Estimates, from a fitted model

# ML-estimated bulk modulus B [gigapascals]; ML-estimated formation enthalpy [eV/atom]; ML-estimated total thermal conductivity [W/(m K)]; ML-estimated melting point [kelvin]
CdBiSO is 61, -0.87, 1.1, 1104
LaNi is 53, -0.27, 19, 1138
Nd2Fe8SiGe2 is 114, -0.35, 6.7, 1534
Ca2TiO4 is 139, -3.43, 3.3, 2140
Ba2NiO3 is 83, -2.35, 1.9, 1848
Er2Ir2S7 is 109, -1.30, 4.9, 1749
SrI2O3 is 40.6, -1.62, 1.2, 1109
Pr2SeS2 is 72, -2.42, 2.0, 1887